Surrogate-model predictions

{"formula": "tetragonal FeNi(001)/tetragonal AlGaAs2(001) [zincblende (100)] junction", "xc": "estimated r2SCAN+rVV10", "remark": "this method failed a lab check: work of separation", "separation work [J/m2]": 2.27}
{"formula": "hexagonal Ru(10-10)/cubic PrMg2(100) junction", "xc": "estimated r2SCAN+rVV10", "separation work [J/m2]": 3.72}